Estimates from a network trained on simulations for materials that may not exist:

- Ag<sub>3</sub>CoO<sub>3</sub> [R3]: ML-r²SCAN+U elastic stiffness constant C<sub>44</sub> 16 GPa
- La<sub>2</sub>Pd<sub>4</sub>SnIn<sub>3</sub> [R-3m]: ML-r²SCAN elastic stiffness constant C<sub>44</sub> 19 GPa
- Hf<sub>2</sub>MgAu<sub>4</sub>Si<sub>3</sub> [P-4m2]: ML-r²SCAN elastic stiffness constant C<sub>44</sub> 48 GPa
- Sm4Ir7Sn6 [C2/m]: ML-r²SCAN elastic stiffness constant C<sub>44</sub> 77 GPa
- Ba<sub>2</sub>SnBiAs [P2<sub>1</sub>/m]: ML-r²SCAN+rVV10 elastic stiffness constant C<sub>44</sub> 10 GPa
- Ta<sub>3</sub>TiZn<sub>4</sub>Pt<sub>4</sub>Rh<sub>4</sub> [I-4m2]: ML-r²SCAN elastic stiffness constant C<sub>44</sub> 107 GPa
- Pt<sub>5</sub>GeP [P4/mmm]: ML-r²SCAN elastic stiffness constant C<sub>44</sub> 21 GPa
- CaMg<sub>5</sub>Ag<sub>2</sub> [Immm]: ML-r²SCAN elastic stiffness constant C<sub>44</sub> 25 GPa
- YMg<sub>3</sub>Rh<sub>4</sub> [P4/mmm]: ML-r²SCAN elastic stiffness constant C<sub>44</sub> 61 GPa
- Tb<sub>2</sub>InGe<sub>2</sub> [P4/mbm]: ML-r²SCAN elastic stiffness constant C<sub>44</sub> 57 GPa
- Mo4Pd [Fmmm]: ML-r²SCAN elastic stiffness constant C<sub>44</sub> 96 GPa
- CsLaMg<sub>2</sub>Ru [Cmmm]: ML-r²SCAN elastic stiffness constant C<sub>44</sub> 8 GPa
- Tl2Ca2S3 [C2/c]: ML-r²SCAN+rVV10 elastic stiffness constant C<sub>44</sub> 21 GPa
- CdMgSe2 [R3m]: ML-r²SCAN+rVV10 and r²SCAN elastic stiffness constant C<sub>44</sub> 14 GPa
- VGe<sub>3</sub>PO<sub>8</sub> [P3m1]: ML-r²SCAN elastic stiffness constant C<sub>44</sub> 22 GPa
- CuMnSe<sub>4</sub> [P2<sub>1</sub>/c]: ML-r²SCAN elastic stiffness constant C<sub>44</sub> 33 GPa
- TiRhCo<sub>2</sub> [Fm-3m]: ML-r²SCAN elastic stiffness constant C<sub>44</sub> 118 GPa
- CClF<sub>3</sub> [P2<sub>1</sub>/c]: ML-r²SCAN+rVV10 elastic stiffness constant C<sub>44</sub> 5 GPa
- Mg<sub>4</sub>Cu<sub>2</sub>Sn<sub>3</sub>Rh<sub>6</sub> [P-3m1]: ML-r²SCAN elastic stiffness constant C<sub>44</sub> 49 GPa
- MgCu4 [I4/m]: ML-r²SCAN elastic stiffness constant C<sub>44</sub> 76 GPa
- BaRh<sub>4</sub>MgSn<sub>2</sub> [P4/mmm]: ML-r²SCAN elastic stiffness constant C<sub>44</sub> 40 GPa
- Zr<sub>8</sub>U<sub>6</sub>NiSn<sub>6</sub> [P-4m2]: ML-r²SCAN elastic stiffness constant C<sub>44</sub> 45 GPa
- Ce<sub>21</sub>Fe<sub>8</sub>C<sub>12</sub>Bi<sub>7</sub> [Fm-3m]: ML-r²SCAN elastic stiffness constant C<sub>44</sub> 40 GPa
- NaLuZn<sub>2</sub>F<sub>8</sub> [I422]: ML-r²SCAN elastic stiffness constant C<sub>44</sub> 30 GPa
- CoPt<sub>4</sub>Zn [P4/mmm]: ML-r²SCAN elastic stiffness constant C<sub>44</sub> 92 GPa
- LuGeBiO<sub>5</sub> [I222]: ML-r²SCAN elastic stiffness constant C<sub>44</sub> 50 GPa
- Ti4MoB6 [Cmmm]: ML-r²SCAN elastic stiffness constant C<sub>44</sub> 227 GPa
- LaCuAl [C2/m]: ML-r²SCAN elastic stiffness constant C<sub>44</sub> 40 GPa
- Sr2ZnSi2O7 [P-421m]: ML-r²SCAN and HSE06 elastic stiffness constant C<sub>44</sub> 44 GPa
- Pa<sub>2</sub>BeB<sub>10</sub> [I4/mmm]: ML-r²SCAN elastic stiffness constant C<sub>44</sub> 134 GPa
- RbSn4(PO4)3 [Cc]: ML-r²SCAN elastic stiffness constant C<sub>44</sub> 17 GPa
- La<sub>2</sub>Si<sub>9</sub>B<sub>36</sub>C [Cm]: ML-r²SCAN elastic stiffness constant C<sub>44</sub> 154 GPa